These notes report only estimates from a machine-learned model of what the named methods would give, not calculations or measurements. Some random noise has been added.

In the case of the Mg_Si substitutional defect at the interface of SiGe(001) with an overlayer of BeCu (remark: an idealized interface), the segregation energy (negative when the best interface site is more stable than a site inside the semiconductor) from surrogate r2SCAN is about -0.99 eV.
The surrogate r2SCAN result for the relaxed separation energy per unit area of Al-ended 211 MAX-type V2AlC(0001) coated with Bi(0001), with 6.1 F atoms per square nanometre at the boundary (remark: not checked against measurements) is 0.2 J/m².
For the Na_i defect at the WP2/Si(111) interface (remark: an idealized interface), we find the surrogate r2SCAN best-site segregation energy to be about -1.9 eV.
When the Nb_i defect where NbGe2 (CrSi2 type) meets Si(001) (remark: an idealized interface) is treated with surrogate r2SCAN, the segregation energy (final minus initial energy as the dopant leaves the semiconductor interior for the best interface site) is about -2.40 eV.
The interface segregation energy (lowest-energy interface site minus semiconductor bulk site) obtained with surrogate r2SCAN for an interface between ScRh3 and SiGe(001) containing an extra H atom between lattice sites (remark: an idealized interface) is about -1.5 eV.
For substitutional Mo on the Si site paired with the P_Si substitutional defect at nearest-neighbour distance in Si, the surrogate HSE06 pair binding strength (energy by which the neutral pair lies below its separate neutral constituents) is 1.9 eV.
Next is a single Zn2B2V defect in germanium, where surrogate HSE06 puts the total neutral-cluster binding energy at 1.90 eV.
The separation energy per unit area (after relaxation, impurity kept on the side that minimizes the energy) for Sn(100)/MoN(0001) (δ-MoN structure) with 3.5 atoms/nm² of O between film and substrate (remark: not checked against measurements), according to surrogate r2SCAN, is 1.2 J/m².
The surrogate r2SCAN value of the segregation energy for Mn at an interstitial site located at the Si(001)/amorphous SiO2 boundary (remark: an idealized interface; a learned potential made the glass) is -0.1 eV.
As for Sn(100) deposited over Cr at a coverage of 0.62 ML on orthorhombic perovskite-type LaGaO3(120) (remark: this method failed a lab check: a work of adhesion's change between two substrates), the work of separation after relaxation with surrogate r2SCAN+rVV10 comes out at 1.5 J/m².
